Machine-learning estimates, not calculations

At the ML-predicted r²SCAN+rVV10 level, a Tm(10-10) [P6<sub>3</sub>/mmc]/YSi(010) [Cmcm] junction shows a work of separation of 2 J/m2.
According to ML-predicted r²SCAN+rVV10, a Pt(100) [Fm-3m]/Co(10-11) [P6<sub>3</sub>/mmc] junction has a work of separation of 4.72 J/m2.
According to ML-predicted r²SCAN+rVV10, Pmmn Cu3Sn(021) on Immm CsO(010) (remark: this method failed a lab check: work of separation) has a work of separation of 0.72 J/m2.
According to ML-predicted r²SCAN+rVV10, a Lu<sub>2</sub>Sn<sub>2</sub>O<sub>7</sub>(110) [Fd-3m]/LaOF(100) [P4/nmm] junction has a work of separation of 1.26 J/m2.
According to ML-predicted r²SCAN+rVV10, rhombohedral RbLaS2 (0001)/cubic PbSe (111) has a work of separation of 0.83 J/m2.
At the ML-predicted r²SCAN+rVV10 level, a NdPt<sub>2</sub>(111) [Fd-3m]/Sn(110) [I4<sub>1</sub>/amd] junction shows a work of separation of 2.61 J/m2.
According to ML-predicted r²SCAN+rVV10, a TaSe<sub>3</sub>(001) [P2<sub>1</sub>/m]/BaBiO<sub>3</sub>(111) [C2/m] junction (remark: this method failed a lab check: work of separation) has a work of separation of 0.86 J/m2.
According to ML-predicted r²SCAN+rVV10, Fm-3m Cu(100) on R-3 CaMgC2O6(10-14) (remark: this method failed a lab check: work of separation) has a work of separation of 0.58 J/m2.